Machine-learning estimates, not calculations

Calculations on a Ca3SiO(100) (Pnma)/ScPdSb(110) (F-43m) junction with surrogate r²SCAN+rVV10 yield a work per unit area to separate the interface into two free surfaces of 1.6 J/m^2.

With surrogate r²SCAN+rVV10, we obtain for a CdSnAs2(110) (I-42d)/WS2(0001) (P63/mmc) junction a work per unit area to separate the interface into two free surfaces of 0.23 J/m^2.

With surrogate r²SCAN+rVV10, we obtain for a ZrGeTe4(010) (Cmc21)/BaTiO3(11-20) (R3m) junction a work per unit area to separate the interface into two free surfaces of 0.4 J/m^2.

With surrogate r²SCAN+rVV10, we obtain for a RuO2(101) (P42/mnm)/SrZnF4(101) (I41/a) junction (remark: this method failed a lab check: work of separation) a work per unit area to separate the interface into two free surfaces of 0.99 J/m^2.

With surrogate r²SCAN+rVV10, we obtain for a Mg2Ge(110) (Fm-3m)/Ag2SiS3(001) (P21/c) junction a work per unit area to separate the interface into two free surfaces of 0.8 J/m^2.

Calculations on a Pt2Si(101) (I4/mmm)/Zr2InN(0001) (P63/mmc) junction with surrogate r²SCAN+rVV10 yield a work per unit area to separate the interface into two free surfaces of 4.31 J/m^2.

Calculations on a Ho(10-10) (P63/mmc)/W(100) (Pm-3n) junction with surrogate r²SCAN+rVV10 yield a work per unit area to separate the interface into two free surfaces of 3.9 J/m^2.

With surrogate r²SCAN+rVV10, we obtain for a Ta2C(0001) (P-3m1)/Ta(111) (Im-3m) junction a work per unit area to separate the interface into two free surfaces of 4.6 J/m^2.

Calculations on a Ti(0001) (P63/mmc)/Pt2Te3(0001) (R-3m) junction with surrogate r²SCAN+rVV10 yield a work per unit area to separate the interface into two free surfaces of 2.24 J/m^2.

Calculations on a TaB(010) (Cmcm)/Be(0001) (P63/mmc) junction with surrogate r²SCAN+rVV10 yield a work per unit area to separate the interface into two free surfaces of 4.3 J/m^2.

Calculations on a Na(100) (Im-3m)/KTbS2(10-14) (R-3m) junction with surrogate r²SCAN+rVV10 (remark: this method failed a lab check: work of separation) yield a work per unit area to separate the interface into two free surfaces of 0.64 J/m^2.

With surrogate r²SCAN+rVV10, we obtain for a BaS(100) (Fm-3m)/LiCl(100) (Fm-3m) junction a work per unit area to separate the interface into two free surfaces of 0.35 J/m^2.

Calculations on a TaN(10-10) (P-6m2)/NdCd(111) (Pm-3m) junction with surrogate r²SCAN+rVV10 yield a work per unit area to separate the interface into two free surfaces of 2.02 J/m^2.

With surrogate r²SCAN+rVV10, we obtain for a ZrH2(101) (I4/mmm)/TiSi(001) (Pnma) junction a work per unit area to separate the interface into two free surfaces of 2.07 J/m^2.

Calculations on a Ni3Si(100) (Pm-3m)/ZrO2(001) (P42/nmc) junction with surrogate r²SCAN+rVV10 (remark: this method failed a lab check: work of separation) yield a work per unit area to separate the interface into two free surfaces of 2.06 J/m^2.

With surrogate r²SCAN+rVV10, we obtain for an Ag3Sn(100) (Pmmn)/FeNi(100) (P4/mmm) junction a work per unit area to separate the interface into two free surfaces of 2.86 J/m^2.

Calculations on a Fe2O3(01-12) (R-3c)/C(110) (Fd-3m) junction with surrogate r²SCAN+rVV10 yield a work per unit area to separate the interface into two free surfaces of 1.91 J/m^2.

With surrogate r²SCAN+rVV10, we obtain for a NiSi3P4(100) (I-42m)/CdP2(100) (Pna21) junction a work per unit area to separate the interface into two free surfaces of 0.8 J/m^2.

With surrogate r²SCAN+rVV10, we obtain for C2 Ni5Ge3(100) on Pnma YCuS2(100) (remark: this method failed a lab check: work of separation) a work per unit area to separate the interface into two free surfaces of 1.27 J/m^2.

Calculations on an AuSn4(010) (Ccce)/BaZrO3(100) (Pm-3m) junction with surrogate r²SCAN+rVV10 (remark: this method failed a lab check: work of separation) yield a work per unit area to separate the interface into two free surfaces of 0.63 J/m^2.

With surrogate r²SCAN+rVV10, we obtain for a V(111) (Im-3m)/PbS(100) (Fm-3m) junction (remark: this method failed a lab check: work of separation) a work per unit area to separate the interface into two free surfaces of 2.9 J/m^2.

Calculations on a Co2MnGe(100) (Fm-3m)/Ho(10-10) (P63/mmc) junction with surrogate r²SCAN+rVV10 yield a work per unit area to separate the interface into two free surfaces of 3.82 J/m^2.

Calculations on a Ho(10-10) (P63/mmc)/VB(010) (Cmcm) junction with surrogate r²SCAN+rVV10 yield a work per unit area to separate the interface into two free surfaces of 3.9 J/m^2.

With surrogate r²SCAN+rVV10, we obtain for P-6m2 NbN(10-10) on I4/mmm MoSi2(101) a work per unit area to separate the interface into two free surfaces of 2.54 J/m^2.